Machine-learning estimates, not calculations

Calculations on the Lu(101̄0)/ZrTe(101̄0) interface with ML-r2SCAN+rVV10 yield a W_sep of 1.96 J/m2.
Calculations on the NbGe₂(101̄0)/Rh₂P(110) interface with ML-r2SCAN+rVV10 yield a W_sep of 3.01 J/m2.
With ML-r2SCAN+rVV10, we obtain for Al(111) on Ta-ended Ta2N(0001) (ε-Fe2N structure) (remark: this method has passed no lab check, and failed one on pairs that react) a W_sep of 4.35 J/m2.
With ML-r2SCAN+rVV10, we obtain for K-ended KMgF₃(001) (cubic perovskite type) covered by Pb(111) (remark: this method failed a lab check: a work of adhesion's change between two substrates) a W_sep of 0.23 J/m2.
Calculations on P63/mmc NbSe2(0001) on P-3m1 HfS2(0001) with ML-r2SCAN+rVV10 (remark: this method failed a lab check: work of separation) yield a W_sep of 0.32 J/m2.
Calculations on the NdGa₂(101̄1)/NiB(110) interface with ML-r2SCAN+rVV10 yield a W_sep of 3.1 J/m2.
Calculations on the AuSn(101̄1)/RuAl(100) interface with ML-r2SCAN+rVV10 yield a W_sep of 3.88 J/m2.
With ML-r2SCAN+rVV10, we obtain for the Pt₂Ge(101̄0)/Ba₃SiO₅(110) interface (remark: this method failed a lab check: work of separation) a W_sep of 1.36 J/m2.
Calculations on the Re(101̄0)/KF(100) interface with ML-r2SCAN+rVV10 (remark: this method failed a lab check: work of separation) yield a W_sep of 0.53 J/m2.
Calculations on the cubic CdSe(100)/ZnCr₂O₄(100) interface with ML-r2SCAN+rVV10 yield a W_sep of 1.87 J/m2.
Calculations on I4/mmm In(101) on Pm-3m HoTl(100) with ML-r2SCAN+rVV10 yield a W_sep of 2.09 J/m2.
Calculations on the KH(100)/Sr₃Ti₂O₇(001) interface with ML-r2SCAN+rVV10 yield a W_sep of 0.85 J/m2.
Calculations on P21/c SrNb2O6(101) on I-42d CuInSe2(101) with ML-r2SCAN+rVV10 yield a W_sep of 0.71 J/m2.
With ML-r2SCAN+rVV10, we obtain for the CuCl(110)/ScAuSn(110) interface a W_sep of 1.26 J/m2.
Calculations on the NbB(010)/InTaO₄(010) interface with ML-r2SCAN+rVV10 (remark: this method failed a lab check: work of separation) yield a W_sep of 3.2 J/m2.
With ML-r2SCAN+rVV10, we obtain for the WN(101̄0)/Pd(111) interface a W_sep of 2.05 J/m2.
Calculations on the Sn(101)/Hf(101̄0) interface with ML-r2SCAN+rVV10 yield a W_sep of 2.89 J/m2.
With ML-r2SCAN+rVV10, we obtain for the NaInSe₂(101̄1)/RbErS₂(0001) interface a W_sep of 0.74 J/m2.
With ML-r2SCAN+rVV10, we obtain for the PrCd(110)/HfPdSn(110) interface (remark: this method failed a lab check: work of separation) a W_sep of 2.39 J/m2.
Calculations on I4/mmm TiGa3(112) on R-3m PdCoO2(01-15) with ML-r2SCAN+rVV10 yield a W_sep of 3.09 J/m2.
With ML-r2SCAN+rVV10, we obtain for the In(110)/Sr₂Si(010) interface (remark: this method failed a lab check: work of separation) a W_sep of 1.3 J/m2.
With ML-r2SCAN+rVV10, we obtain for the Pd₁₃Te₃(111)/Ta₅N₆(0001) interface a W_sep of 3.31 J/m2.
With ML-r2SCAN+rVV10, we obtain for the cubic TaN(100)/Ta₂C(101̄0) interface a W_sep of 4.75 J/m2.
With ML-r2SCAN+rVV10, we obtain for the Ta₂Se(001)/TaON(111) interface (remark: this method failed a lab check: work of separation) a W_sep of 0.44 J/m2.